Within ML-HSE06, monoclinic YSbS3 (P21/m, No. 11) is found to have a predicted least direct gap with spin-orbit coupling of 1.6 eV. Within ML-r²SCAN, orthorhombic V2P (Pbcn, No. 60) is found to have a highest plasma frequency of 3.2 eV.